The numbers that follow are not calculations or measurements: all are machine-learned estimates of what the specified method would give. Some random noise has been added.

For Ni at an interstitial site sitting between the Mo3Ge film and the Ge(001) surface (remark: an idealized interface), the ML-estimated r2SCAN interfacial segregation energy is -2.47 eV.
The work of separation (relaxed, with the impurity staying on whichever surface gives the lower energy) for the Pd(001)/W-ended W2B(001) (CuAl2 structure) interface after the addition of 4.9 Zr atoms per square nanometre (remark: not checked against measurements), according to ML-estimated r2SCAN, is 3.8 J/m².
Note on an extra Pt atom between lattice sites in the interfacial region of Cu (fcc)/Si(111) (remark: an idealized interface): segregation energy (negative when the best interface site is more stable than a site inside the semiconductor) with ML-estimated r2SCAN is -1.1 eV.
We consider Al occupying one Ge site at an interface site in the Sn/Ge(111) stack (remark: an idealized interface), for which the ML-estimated r2SCAN segregation energy per dopant atom is -0.7 eV.
We report the ML-estimated r2SCAN+rVV10 relaxed film-substrate work of separation for W(110) on tetragonal zirconia-type ZrO2(101) with 2.9e14 Si atoms per square centimetre trapped beneath the film (remark: this method failed a lab check: a work of adhesion's change between two substrates) as 1.1 J/m2.
ML-estimated r2SCAN puts the interfacial segregation energy for an interstitial Al atom where Hf2Si (CuAl2 type) meets Ge(001) (remark: an idealized interface) at -2.7 eV.
The ML-estimated r2SCAN functional places the relaxed adhesion energy (work per area to split the interface, minimized over which surface keeps the impurity) for an overlayer of Pd(111) on polar orthorhombic hafnia-type HfO2(210) with H at 0.81 monolayer coverage at the buried interface (remark: not checked against measurements) at 0.6 J/m².
Applied to one Zn atom in an interstitial position at the junction of Pt and Ge(001) (remark: an idealized interface), ML-estimated r2SCAN gives the bulk-to-interface segregation energy as -2.5 eV.
Here the binding energy (neutral pair relative to its separate neutral parts, positive if bound) for a single vanadium atom replacing Si in the first coordination shell of the Pt interstitial in SiGe is given by ML-estimated HSE06 as 1.9 eV.
[ML-estimated HSE06] The pair binding energy for one Ni atom in place of a host La atom immediately neighbouring Ti substituting for Al in rhombohedral LaAlO3 (remark: all defects neutral) is 1.4 eV.
With ML-estimated r2SCAN, the impurity-modified work of separation for a layer of Sb(0001) on a substrate of Hf-ended HfB2(0001) (aluminium diboride structure) with 4.9e14 Cr atoms per square centimetre sandwiched between them (remark: not checked against measurements) is about 2.7 J/m2.
For a system consisting of an interface between HfIr3 (relaxed from COD 1522740) and SiGe(110) containing the S interstitial (remark: an idealized interface), the ML-estimated r2SCAN segregation energy per atom (most stable interface position minus a position inside the semiconductor) is about -2.4 eV.
For the C_i defect and one Ti atom in place of a host Ga atom in adjacent positions in the GaN lattice, the neutral binding energy (referenced to the two isolated neutral defects, positive if pairing is favoured) expected from ML-estimated HSE06 is about 1.7 eV.
In the case of a vacancy whose nearest neighbours include two P in silicon after capturing the Cr_i defect, the trap binding energy (last interstitial only, all species neutral, positive if trapped) from ML-estimated HSE06 is about 2.9 eV.
The ML-estimated r2SCAN result for the work of separation (relaxed separated slabs minus the joined interface, per unit area, with the impurity on its preferred side) of Na(110) on Sn-ended Zr2SnC(0001) (211 MAX structure) with a sheet density of 1.1e15 F atoms per cm² between them (remark: not checked against measurements) is 1.5 J/m2.
For the relaxed separation work (lower of the values for leaving the impurity on the film or on the substrate) of the Pt(111)/La-ended X1 oxyorthosilicate-type La2SiO5(010) interface with O at an areal density of 3.2 nm^-2 (remark: not checked against measurements), ML-estimated r2SCAN yields about 1.0 J/m2.
For an extra Ti atom between lattice sites paired with a single Pd interstitial at nearest-neighbour distance in Ga2O3, the neutral-pair binding energy at the ML-estimated HSE06 level of theory is about 0.97 eV.
